## monoclinic Ba2CuInS4 in P21/c, S vacancy
ML-r2SCAN+rVV10 with HSE06 band edges results
remark: further charges may be stable
trap level Et − Ev (+1/0): 0.67 eV

## cubic Pd in Fm-3m, isolated Ga solute atom
ML-r²SCAN results
solution enthalpy referenced to the pure solute element: -2.02 eV